Surrogate-model predictions

* CaCu5-type ThIr<sub>5</sub>(0001) deposited on C15 YRh<sub>2</sub>(111): ML-predicted r²SCAN+rVV10 interface separation energy 5.86 J/m²
* P63/mmc V2GaC(0001) on R-3m CsICl2(01-12): ML-predicted r²SCAN+rVV10 (remark: this method failed a lab check: work of separation) interface separation energy 2.81 J/m²
* orthorhombic Zr<sub>3</sub>AlN(001) deposited on L10 NbIr(100): ML-predicted r²SCAN+rVV10 interface separation energy 4.69 J/m²
* cubic HfN(100) deposited on bcc W(110): ML-predicted r²SCAN+rVV10 interface separation energy 3.73 J/m²
* Na(110) on TiSi(210) (FeB structure): ML-predicted r²SCAN+rVV10 (remark: this method has passed no lab check, and failed one on pairs that react) work of interfacial separation per unit area 1.11 J/m²
* orthorhombic BaAg<sub>2</sub>(112) deposited on tetragonal Nb<sub>3</sub>B<sub>2</sub>(100): ML-predicted r²SCAN+rVV10 interface separation energy 1.99 J/m²
* Pm-3n Mo3Si(111) on I4/mmm MoSi2(110): ML-predicted r²SCAN+rVV10 interface separation energy 4.09 J/m²
* A15 Nb<sub>3</sub>Te(110) deposited on α-CdP<sub>2</sub>(110): ML-predicted r²SCAN+rVV10 (remark: this method failed a lab check: work of separation) interface separation energy 3.37 J/m²